InAsP (43.75% P)–In0.375Al0.625As0.5625Sb0.4375 heterointerface on a (110) InAs0.0625P0.9375 substrate / ML-HSE06 + spin-orbit coupling (remark: this method failed a lab check) / electron barrier from the first layer into the second 0.76 eV
Eu2O2(TiN2) (P-3m1) / ML-hybrid DFT (HSE06) / predicted band gap 1.38 eV
lithium aluminum telluride LiAlTe2 (P-4m2), (001) surface plane / ML-r2SCAN+rVV10 / ionization potential 4.08 eV
PtCoO2 (11-20) on an YAg (110) substrate / ML-r2SCAN+rVV10 (remark: this method failed a lab check) / work of separation 3.68 J/m²